| crystal | method | contact potential V_c [eV] |
|---|---|---|
| face-centered cubic Al(111)/hexagonal Pt2Ge(10-11), fit 2 | ML-r2SCAN+rVV10 | -1.0 |